According to ML-r2SCAN+rVV10, an Ir (001)/MoSi2 (110) (molybdenum disilicide type) stack has a film–substrate separation of 2.01 Å.
According to ML-r2SCAN+rVV10, a Pd (111)/Mo-terminated MoB2 (0001) (rhombohedral MoB2 type) stack has a film–substrate separation of 2.20 Å.
According to ML-r2SCAN+rVV10, a Pt3Sn (111)/CdF2 (111) (fluorite type) stack has a film–substrate separation of 2.32 Å.
At the ML-r2SCAN+rVV10 level, a Co (0001)/Sr-terminated SrZrO3 (101) (orthorhombic perovskite type) stack shows a film–substrate separation of 2.47 Å.
According to ML-r2SCAN+rVV10, a Pd (111)/Ti2N (111) (anti-rutile type) stack has a film–substrate separation of 2.09 Å.
At the ML-r2SCAN+rVV10 level, a Cu (111)/Ta2C (01−12) (anti-CdI2 type) stack shows a film–substrate separation of 1.80 Å.
At the ML-r2SCAN+rVV10 level, a RuAl (110)/NbB (010) (CrB type) stack shows a film–substrate separation of 2.24 Å.
According to ML-r2SCAN+rVV10, a Rh (001)/WSi2 (110) (molybdenum disilicide type) stack has a film–substrate separation of 1.92 Å.
At the ML-r2SCAN+rVV10 level, a Cr (110)/Ga2O3 (010) (β-gallia structure) stack shows a film–substrate separation of 1.27 Å.
According to ML-r2SCAN+rVV10, a Ce (111)/Ga2O3 (11−20) (corundum structure) stack has a film–substrate separation of 1.39 Å.
According to ML-r2SCAN+rVV10, a Cu (111)/YSi (010) (CrB type) stack has a film–substrate separation of 2.32 Å.
According to ML-r2SCAN+rVV10, a Ni (111)/Ti-terminated Ti2AlN (0001) (211 MAX type) stack has a film–substrate separation of 2.11 Å.
According to ML-r2SCAN+rVV10, a Ba (110)/BaO-terminated BaZrO3 (001) (cubic perovskite type) stack has a film–substrate separation of 2.70 Å.
According to ML-r2SCAN+rVV10, a Bi (0001)/SnO2 (110) (rutile type) stack has a film–substrate separation of 1.96 Å.
According to ML-r2SCAN+rVV10, a Mg (0001)/YPO4 (100) (zircon type) stack has a film–substrate separation of 1.98 Å.
According to ML-r2SCAN+rVV10, an Au (111)/TiAl-terminated Ti3AlN (001) (antiperovskite type) stack has a film–substrate separation of 2.14 Å.